Neural-network predictions:

At the ML-r²SCAN+rVV10 level, non-crystalline Al2O3-La2O3-CaO (molar ratio 78.6:15.5:5.8) (remark: a learned potential made the glass) shows a density ρ of 3.8 g/cm3.
At the ML-r²SCAN+D3 level, non-crystalline Se63As30Ge7 (remark: a learned potential made the glass) shows a predicted energy gap excluding band tails of 1.8 eV.
According to ML-r²SCAN with HSE06 band edges, an interstitial Li atom in Cu2ZnGeSe2S2 (space group Pmn21) (growth conditions giving the lowest defect formation energy) (remark: further charges may be stable) has a defect formation energy with EF halfway between the VBM and CBM of 1.1 eV.
According to ML-r2SCAN, amorphous Si93Mg7 oxynitride with 29% N (remark: a learned potential made the glass) has a predicted bandgap with tail states of 3.7 eV.
At the ML-r²SCAN+rVV10 level, Hg2SnS4 (space group I-42m) (at 300 K) shows a monoisotopic lattice thermal conductivity of 0.7 W m⁻¹ K⁻¹.
According to ML-HSE06 + SOC, the junction between AlxGa1−xP (x = 0.8125) and InxAl1−xP (x = 0.1875), pseudomorphic on InP(001) (remark: this method failed a lab check) has a conduction-band offset (In0.1875Al0.8125P minus Al0.8125Ga0.1875P) of 0.1 eV.
At the ML model of a dielectric-dependent hybrid + SOC level, the junction between SrxCa1−xTiO3 (x = 0.5) and SrGeO3, pseudomorphic on LaGaO3(001) (remark: this method failed a lab check) shows a conduction-band offset (SrGeO3 minus Sr0.5Ca0.5TiO3) of -1.5 eV.
According to ML-r2SCAN, La7Y14TmTe8 (space group Pmm2) has a G of 30 GPa.
According to ML-r²SCAN+rVV10, the OsSeS bilayer (remark: this method failed a lab check) has an interlayer separation energy of 0.44 J/m².
According to ML-r²SCAN+rVV10 with HSE06 band edges, α-In2Se3 monolayer (tetrahedral In down) on a Ru(0001) electrode (remark: this method failed a lab check) has an n-SBH of 0.1 eV.
According to ML-r²SCAN+rVV10, amorphous S38Sn37Ag18Zn7 oxide (remark: a learned potential made the glass) has a modulus of elasticity in tension of 63 GPa.
At the ML-r²SCAN+U level, TiSbI6 (space group P-1) shows a ΔHf of -0.6 eV atom⁻¹.
At the ML-r²SCAN+rVV10 level, a neutral S vacancy in Ti2AsS2 (space group C2/m) (S-rich) shows an energy of formation of 3.3 eV.
According to ML-r2SCAN, the Ga2AsP(001)–Y2C interface has an interfacial energy σ of -1.8 J/m².
At the ML-r2SCAN level, Ta3Zr3Sn2 (space group Pmm2) shows a bulk modulus B of 142 GPa.
According to ML-r2SCAN, the GaN(0001)–V3Rh interface has an interfacial energy σ of 1.1 J/m².